{"formula": "NaErS2(10-14) with a lithium hydride (100) overlayer", "xc": "ML-r2SCAN+rVV10", "remark": "this method failed a lab check", "work of separation per unit area [J m-2]": 0.6}
{"formula": "Ni2RhAu", "sg": "P321, trigonal", "xc": "ML-r2SCAN meta-GGA", "ω_p [eV]": 5.0}
{"formula": "Ba3Sr4Ca2Se9", "sg": "P-3m1, trigonal", "case": "(10-11) surface plane, from the bulk band edges", "xc": "ML-r2SCAN+rVV10", "VBM depth below vacuum [eV]": 4.6}
{"formula": "Ru7B3(10-10)/c-BN(110) stack", "xc": "ML-r2SCAN+rVV10 with HSE06 band edges", "remark": "this method failed a lab check", "electron barrier height [eV]": 3.1}
{"formula": "BaAg2P2", "sg": "I4/mmm", "xc": "ML-r2SCAN meta-GGA", "shear modulus μ [GPa]": 34}
{"formula": "Zn7Ga10P7", "sg": "I4/m, tetragonal", "xc": "ML-r2SCAN meta-GGA", "shear modulus μ [GPa]": 29}
{"formula": "copper(111)/1L tungsten disulfide contact", "xc": "ML-r2SCAN+rVV10", "unrelaxed work of separation W_sep [J m-2]": 0.8}
{"formula": "Li2RuF6", "sg": "P2", "xc": "ML-r2SCAN meta-GGA", "predicted band gap E_g [eV]": 0.6}
{"formula": "La2GeTe4", "sg": "P-4m2", "xc": "ML-r2SCAN+rVV10", "bulk modulus B_0 [GPa]": 49}
{"formula": "Ta5CrFe4", "sg": "P4/m, tetragonal", "xc": "ML-r2SCAN meta-GGA", "ω_p [eV]": 3.6}
{"formula": "Sc4FeRh", "sg": "C2/c, monoclinic", "xc": "ML-r2SCAN meta-GGA", "ω_p [eV]": 1.9}
{"formula": "R-3m SnSb2Te4(0001) on P3221 SiO2(10-11), fit 2", "xc": "ML-r2SCAN+rVV10 with HSE06 band edges", "valence-band offset (film minus the substrate) [eV]": 4.3}
{"formula": "PtS", "sg": "P42/m", "case": "Pt migration by the interstitial mechanism, charge: 2, path: the easiest", "xc": "ML-r2SCAN on a learned potential's paths", "activation energy for migration [eV]": 0.9}
{"formula": "amorphous Co49Fe22Zr12Si17", "xc": "ML-r2SCAN meta-GGA", "remark": "a learned potential made the glass", "density (d) [g/cm3]": 7.5}
{"formula": "Li6In3Sn3Ir4", "sg": "Pm, monoclinic", "xc": "ML-r2SCAN+rVV10", "predicted band gap E_g [eV]": 0.0}
{"formula": "In2Sb2Se5", "sg": "P-3m1, trigonal", "xc": "ML-r2SCAN+rVV10", "ω_p [eV]": 1.5}